Estimates for ideal, clean interfaces

R-3m RbNdS2(10-14) on I-42m Cu2CdGeTe4(001) by ML-predicted r2SCAN+rVV10 => work of separation 0.57 J/m²
Fm-3m Ar(100) on P4/nmm LiOH(001) by ML-predicted r2SCAN+rVV10 => work of separation 0.1 J/m²